These calculated values have been blurred a little, so none is exact

{"formula": "beta-Ga2O3", "sg": "C2/m", "case": "hafnium on the gallium site beside substitutional fluorine on the oxygen sublattice", "xc": "approximate HSE06", "binding energy (positive if they attract) (Fermi level at mid-gap) [eV]": -0.89}
{"formula": "wurtzite GaN", "sg": "P63mc", "case": "substitutional B on the Ga sublattice paired with the Ga vacancy", "xc": "approximate HSE06", "remark": "B_Ga–v_Ga can rearrange into a lower defect", "pair binding energy at total charge +1 [eV]": 0.4}
{"formula": "CaF2", "sg": "Fm-3m", "case": "Y on Ca's site next to interstitial H", "xc": "approximate HSE06", "remark": "the host may rearrange around Y_Ca–H_i(-2); the host may rearrange around Y_Ca(-1)", "binding energy of the complex formed via Y_Ca(-1) + H_i(-1) → Y_Ca–H_i(-2) [eV]": 0.17}
{"formula": "rhombohedral LaAlO3", "sg": "R-3c", "case": "nearest-neighbour configuration of a vacancy left by a missing La atom and the Si-on-Al substitution", "xc": "approximate HSE06", "complex binding energy for total charge -1 [eV]": -0.18}
{"formula": "zinc-blende InP", "case": "Zn_In-Zn_In pair", "xc": "approximate HSE06", "remark": "the host may rearrange around Zn_In–Zn_In(0)", "fixed-charge binding energy (q = 0) [eV]": 0.03}
{"formula": "monoclinic ZrO2", "case": "Hf on Zr's site next to a vacancy of O", "xc": "approximate HSE06", "complex binding energy with E_F at the conduction band's bottom [eV]": 0.16}
{"formula": "monoclinic HfO2", "case": "Ca replacing a Hf atom next to a N_O substitution", "xc": "approximate HSE06", "remark": "the host may rearrange around Ca_Hf–N_O(+5); Ca_Hf–N_O(+5) may not be converged; the host may rearrange around Ca_Hf(0); the host may rearrange around N_O(+6); N_O(+6) may not be converged", "equilibrium binding energy at the host's own trapped hole's level [eV]": 1.43}
{"formula": "hexagonal La2O3", "case": "Si on La's site next to interstitial H", "xc": "approximate HSE06", "association energy for Si_La(+1) + H_i(+1) → Si_La–H_i(+2) [eV]": 0.52}
{"formula": "β-Si3N4", "case": "Hf on the Si sublattice immediately neighbouring a single Si atom replacing N", "xc": "approximate HSE06", "binding energy of the pair in charge state -2 [eV]": -0.39}
{"formula": "rock-salt TiN", "case": "Mn on the Ti site paired with a Ti vacancy", "xc": "approximate r2SCAN", "hopping barrier for long-range diffusion (in all three dimensions) [eV]": 3.08}
{"formula": "ZrSiO4", "sg": "I41/amd", "case": "complex of Y at a Zr site and Y replacing a Zr atom", "xc": "approximate HSE06", "energy lowering upon pairing, Y_Zr(-1) + Y_Zr(-1) → Y_Zr–Y_Zr(-2) [eV]": -0.64}
{"formula": "4H-SiC", "case": "single As atom replacing Si with a single Ga atom replacing Si as its nearest neighbour", "xc": "approximate HSE06", "binding energy (attraction positive) for As_Si(+1) + Ga_Si(-1) → As_Si–Ga_Si(0) [eV]": 0.68}
{"formula": "zinc-blende GaAs", "case": "N_As-Sn_Ga pair", "xc": "approximate HSE06", "binding energy of the pair in charge state -1 [eV]": 0.41}
{"formula": "θ-Al2O3", "case": "nearest-neighbor pair of an O vacancy and a Hf_Al substitution", "xc": "approximate HSE06", "transition level above valence band (0/-1) [eV]": 6.22}
{"formula": "α-SnO", "sg": "P4/nmm", "case": "V_O vacancy beside Y on the Sn site", "xc": "approximate HSE06", "remark": "Y_Sn–v_O(+1) has rearranged away from the named sites; Y_Sn–v_O(-1) has rearranged away from the named sites; at or just beyond a band edge in HSE06", "thermodynamic charge transition level (+1/-1) from the valence band [eV]": 1.33}
{"formula": "crystalline InGaZnO4, with Ga and Zn ordered in rows", "case": "Hf-on-In substitution as a nearest neighbour of the Zn monovacancy", "xc": "approximate HSE06", "stabilization energy of the pair in Hf_In(+1) + v_Zn(-2) → Hf_In–v_Zn(-1) [eV]": 0.58}
{"formula": "α-quartz SiO2", "sg": "P3221", "case": "nearest-neighbor pair of P at a Si site and B on the Si site", "xc": "approximate HSE06", "complex binding energy for total charge 0 [eV]": 1.34}
{"formula": "rutile SnO2", "sg": "P42/mnm", "case": "Ga on Sn's site next to Nb on Sn's site", "xc": "approximate HSE06", "binding energy (positive if they attract) (Ga_Sn(-1) + Nb_Sn(+1) → Ga_Sn–Nb_Sn(0)) [eV]": 0.58}
{"formula": "wurtzite BeO", "case": "V_Be vacancy beside substitutional B on the Be sublattice", "xc": "approximate HSE06", "ε(+1/0) − E_V [eV]": 1.34}
{"formula": "HfSiO4", "sg": "I41/amd", "case": "first-neighbour pair formed by a single H interstitial and Si at a site normally held by Hf", "xc": "approximate HSE06", "transition level below conduction band (+2/+1) [eV]": 7.08}
{"formula": "diamond-cubic Ge", "sg": "Fd-3m", "case": "S_Ge-V_Ge complex", "xc": "approximate HSE06", "transition level above valence band (-1/-2) [eV]": -0.01}
{"formula": "cubic Sc2O3", "case": "Al in place of one Sc atom next to the O vacancy", "xc": "approximate HSE06", "association energy for Al_Sc(0) + v_O(+2) → Al_Sc–v_O(+2) [eV]": 0.33}
{"formula": "NiSi2", "case": "In substituting Ni and migrating via a Ni vacancy, fluorite-type", "xc": "approximate r2SCAN", "remark": "In r2SCAN the search met a form with two or more host atoms on other elements' sites, 3.3 eV under the path's top", "migration barrier (in all three dimensions) [eV]": 3.37}
{"formula": "orthorhombic Si2N2O", "case": "nearest-neighbor pair of an O_N substitution and B in place of one Si atom", "xc": "approximate HSE06", "binding energy of the complex formed via B_Si(-1) + O_N(-1) → B_Si–O_N(-2) [eV]": -0.14}
{"formula": "WSe2", "sg": "P63/mmc", "case": "diffusing Br interstitials, q = -1, bulk 2H", "xc": "approximate HSE06", "remark": "r2SCAN's barrier changed by -0.36 eV from the smaller supercell to the larger, so it may not be converged in the cell's size", "migration barrier (within the (0 0 1) plane) [eV]": 1.32}
{"formula": "Hf0.5Zr0.5O2 in hafnia's polar orthorhombic form, with Hf and Zr in alternate (001) planes", "case": "tungsten on the hafnium site next to the zirconium vacancy", "xc": "approximate HSE06", "remark": "the host may rearrange around W_Hf–v_Zr(+1); the host may rearrange around v_Zr(-1); v_Zr can rearrange into a lower defect; a level of W_Hf–v_Zr may be missing", "binding energy (positive if they attract) (W_Hf(+2) + v_Zr(-1) → W_Hf–v_Zr(+1)) [eV]": 1.39}
{"formula": "c-BN", "case": "missing N atom", "xc": "approximate HSE06", "remark": "v_N can rearrange into a lower defect", "transition level below conduction band (+2/+1) [eV]": 4.98}
{"formula": "rutile TiO2", "sg": "P42/mnm", "case": "Nb on Ti's site next to a vacancy of O", "xc": "approximate HSE06", "remark": "sensitive to the host's soft mode; Nb_Ti–v_O(+3) may not be converged", "+3/0 ionization level above the VBM [eV]": 3.44}
{"formula": "wurtzite AlN", "sg": "P63mc", "case": "Hf substituting for Al paired with Sc in place of one Al atom", "xc": "approximate HSE06", "binding energy (attraction positive) for Hf_Al(-1) + Sc_Al(0) → Hf_Al–Sc_Al(-1) [eV]": 0.87}
{"formula": "ZnS", "sg": "F-43m", "case": "interstitial Pd atom, q = 0, zinc-blende", "xc": "approximate r2SCAN", "migration enthalpy (in all three dimensions) [eV]": 0.44}
{"formula": "zinc-blende AlAs", "case": "substitutional Te on the As sublattice beside an O_As substitution", "xc": "approximate HSE06", "remark": "the host may rearrange around O_As–Te_As(0)", "binding energy (positive if they attract) (Fermi level at the conduction band's bottom) [eV]": 0.69}
{"formula": "cubic GaP", "case": "O_P-S_P pair", "xc": "approximate HSE06", "reaction energy gain for O_P(+1) + S_P(+1) → O_P–S_P(+2) [eV]": 0.03}